Note: every value here is a machine-learned estimate of the named method's result; none was calculated or measured. Some random noise has been added.

Question: For an interstitial B atom at the interface of Sc3Si5 (AlB2 type with ordered vacancies) on SiGe(110) (remark: an idealized interface), what is the interfacial dopant segregation energy in ML-estimated DFT (r2SCAN)? Answer: about -3.6 eV.
If ML-estimated DFT (r2SCAN) is used for interstitial Ru at the boundary between silicon(110) and a film of TiCu2Al (remark: an idealized interface), the resulting dopant segregation energy (best interface site relative to the semiconductor interior, negative if the interface is preferred) is -2.1 eV.
Note that the ML-estimated DFT (r2SCAN) energy of segregation (dopant at the optimal interface site minus dopant in the semiconductor) for interstitial Fe at the buried interface of palladium silicide-covered germanium(111) (remark: an idealized interface) is -1.90 eV.
Next is a substitutional Ga atom in the interfacial region of Ta2AlC (MAX phase)/silicon(111) (remark: an idealized interface), where ML-estimated DFT (r2SCAN) puts the minimum segregation energy (interface minus semiconductor interior, at the most favourable site) at -0.8 eV.
In the ML-estimated DFT (r2SCAN) description of nickel germanide on germanium(001) with an extra Mo atom between lattice sites at the interface (remark: an idealized interface), the best-site segregation energy (interface minus semiconductor interior) is -2.6 eV.
With ML-estimated DFT (r2SCAN), the interfacial segregation energy for one Pd atom in an interstitial position at the junction of Sc2Pt (relaxed from COD 2106085) and silicon(111) (remark: an idealized interface) is about -0.90 eV.
The short answer is that the ML-estimated DFT (r2SCAN) segregation energy for Zn occupying one Si site at the interface that silicon(111) forms with HfNi2Si2 (remark: an idealized interface) is about -0.97 eV.
For a system consisting of the Ti_i defect at the junction of amorphous alumina and Si3Ge(001) (remark: an idealized interface; a learned potential made the glass), the ML-estimated DFT (r2SCAN) dopant segregation energy (best interface site relative to the semiconductor interior, negative if the interface is preferred) is -1.46 eV.
Using ML-estimated DFT (r2SCAN), we find that the interface segregation energy (lowest-energy interface site minus semiconductor bulk site) for one N atom in place of a host Ge atom located at the germanium(001)/Ni2Ga3 (relaxed from COD 7221118) boundary (remark: an idealized interface) is -1.82 eV.
The minimum segregation energy (interface minus semiconductor interior, at the most favourable site) for an extra Zr atom between lattice sites at the boundary between silicon(001) and a film of CaGe (remark: an idealized interface), according to ML-estimated DFT (r2SCAN), is -1.1 eV.
At the ML-estimated DFT (r2SCAN) level, the segregation energy (dopant energy at the best interface site minus that inside the semiconductor) for an interface between calcium digermanide and silicon(111) containing interstitial Sc (remark: an idealized interface) is -0.4 eV.
The ML-estimated DFT (r2SCAN) result for the segregation energy (minimum dopant energy over interface sites minus its energy within the semiconductor) of ZrMo2 on silicon(001) with the Sb-on-Si substitution at the interface (remark: an idealized interface) is about -1.02 eV.
For the interface segregation energy of the Au interstitial at the plane of contact between Zr2Ag and germanium(001) (remark: an idealized interface), ML-estimated DFT (r2SCAN) yields about -3.3 eV.
